Surrogate-model predictions for materials that may not exist (not first-principles results)

ordered Sr₀.₅Ba₀.₅F₂ (space group P4/mmm) by ML-r2SCAN shifted to the HSE06 gap → refractive index at 589 nm 1.49
KAgF4 (space group I4/mcm) by ML-r2SCAN shifted to the HSE06 gap → refractive index at 589 nm 1.63
Sn₁₂H₂₂N₁₀O₈ (space group P1̄) by ML-r2SCAN+rVV10 shifted to the HSE06 gap → refractive index at 589 nm 2.25
H₂Th₂S₅ (space group Cmce) by ML-r2SCAN+rVV10 shifted to the HSE06 gap → refractive index at 589 nm 2.75
BiRbClF₃ (space group C2/m) by ML-r2SCAN shifted to the HSE06 gap → refractive index at 589 nm 1.73
I₃ClF₂ (space group P2/m) by ML-r2SCAN+rVV10 shifted to the HSE06 gap → refractive index at 589 nm 2.66
C₂H₇ReNO₆P₂ (space group P2₁/c) by ML-r2SCAN+rVV10 shifted to the HSE06 gap → refractive index at 589 nm 1.78
In₃Al₃K₂P₁₄N₁₄ (space group Cc) by ML-r2SCAN shifted to the HSE06 gap → refractive index at 589 nm 2.46
AcSbF₈ (space group P2₁/m) by ML-r2SCAN shifted to the HSE06 gap → refractive index at 589 nm 1.48
MgCu₂SiSe₂S₂ (space group Fmm2) by ML-r2SCAN shifted to the HSE06 gap → refractive index at 589 nm 2.70
CuK₃O (space group Pm3̄m) by ML-r2SCAN+rVV10 shifted to the HSE06 gap → refractive index at 589 nm 2.23
Sn₃Ca₂SrTe₆ (space group C2/m) by ML-r2SCAN+rVV10 shifted to the HSE06 gap → refractive index at 589 nm 4.28
C6H9N5O4 (space group P-4m2) by ML-r2SCAN+rVV10 shifted to the HSE06 gap → refractive index at 589 nm 1.73
Na2Fe2Al12O21 (space group C2/c) by ML-r2SCAN+U shifted to the HSE06 gap → refractive index at 589 nm 1.74
AmBaKTeO₆ (space group F4̄3m) by ML-r2SCAN shifted to the HSE06 gap → refractive index at 589 nm 2.06
PaIBr₆ (space group C2/m) by ML-r2SCAN+rVV10 shifted to the HSE06 gap → refractive index at 589 nm 2.24